Estimates for ideal, clean interfaces

Q: What does estimated r2SCAN+rVV10 give for the nickel(110)/strontium manganite (110) interface (remark: this method failed a lab check: work of separation)?
A: The separation work is 2.08 J/m2.

Task: estimate the estimated r2SCAN+rVV10 result for the PtSn₂(111)/holmium monosulfide (100) interface.
Answer: separation work 1.22 J/m2

Task: estimate the estimated r2SCAN+rVV10 result for P-3m1 Sb2Te(0001) on P63/mmc Ti3Al(0001).
Answer: separation work 1.84 J/m2

Q: What does estimated r2SCAN+rVV10 give for the hexagonal carbon(0001)/Nb₅B₆(010) interface?
A: The separation work is 1.6 J/m2.

Task: estimate the estimated r2SCAN+rVV10 result for I4/mmm In(101) on P6/mmm FeSn(0001).
Answer: separation work 2.22 J/m2

Task: estimate the estimated r2SCAN+rVV10 result for P63/mmc Ti2InN(0001) on Fm-3m ScSb(100).
Answer: separation work 2.83 J/m2

Task: estimate the estimated r2SCAN+rVV10 result for lithium(110) deposited on platinum silicide (011) (remark: this method has passed no lab check, and failed one on pairs that react).
Answer: ideal work of separation (W_sep) 2.46 J/m2

Q: What does estimated r2SCAN+rVV10 give for the YPt₂(110)/InGaSb₂(112) [zincblende (110)] interface (remark: this method failed a lab check: work of separation)?
A: The separation work is 2.12 J/m2.

Task: estimate the estimated r2SCAN+rVV10 result for P42/mnm IrO2(100) on P-3m1 Tm2O2S(0001) (remark: this method failed a lab check: work of separation).
Answer: separation work 2.24 J/m2

Q: What does estimated r2SCAN+rVV10 give for Pm-3m LaMg(110) on F-43m CdS(110) (remark: this method failed a lab check: work of separation)?
A: The separation work is 1.96 J/m2.

Task: estimate the estimated r2SCAN+rVV10 result for the PtCoO₂(0001)/ScNi₂(111) interface.
Answer: separation work 6.46 J/m2

Task: estimate the estimated r2SCAN+rVV10 result for the platinum digermanide (110)/thorium diselenide (101) interface (remark: this method failed a lab check: work of separation).
Answer: separation work 0.58 J/m2

Task: estimate the estimated r2SCAN+rVV10 result for Cu₃Au(111) deposited on molybdenum monocarbide (101̄1) (remark: this method has passed no lab check, and failed one on pairs that react).
Answer: ideal work of separation (W_sep) 3 J/m2

Q: What does estimated r2SCAN+rVV10 give for the HoRh(111)/zirconium pentatelluride (010) interface?
A: The separation work is 1.86 J/m2.

Task: estimate the estimated r2SCAN+rVV10 result for the Zr₅Si₃(101̄0)/magnesium(0001) interface.
Answer: separation work 2.31 J/m2

Q: What does estimated r2SCAN+rVV10 give for the YZn(100)/lanthanum tristannide (100) interface?
A: The separation work is 2.56 J/m2.

Task: estimate the estimated r2SCAN+rVV10 result for the trinickel phosphide (110)/nickel(110) interface.
Answer: separation work 3.48 J/m2

Task: estimate the estimated r2SCAN+rVV10 result for the calcium sulfide (100)/copper niobium selenide (100) interface.
Answer: separation work 0.84 J/m2

Task: estimate the estimated r2SCAN+rVV10 result for Pm-3m TbZn(110) on I-42d CuInSe2(110) (remark: this method failed a lab check: work of separation).
Answer: separation work 1.74 J/m2

Task: estimate the estimated r2SCAN+rVV10 result for the dinickel silicide (100)/calcium fluoride (111) interface (remark: this method failed a lab check: work of separation).
Answer: separation work 1.08 J/m2

Q: What does estimated r2SCAN+rVV10 give for the calcium(100)/indium arsenide (110) interface (remark: this method failed a lab check: work of separation)?
A: The separation work is 1.66 J/m2.

Task: estimate the estimated r2SCAN+rVV10 result for Pnma BaH2(100) on P-3m1 La2O2S(01-11).
Answer: separation work 0.97 J/m2

Task: estimate the estimated r2SCAN+rVV10 result for the LaZn₅(0001)/ThIr₅(0001) interface.
Answer: separation work 5.1 J/m2

Task: estimate the estimated r2SCAN+rVV10 result for the titanium disilicide (111) [Fddd]/Na₂PtO₂(001) interface (remark: this method failed a lab check: work of separation).
Answer: separation work 0.8 J/m2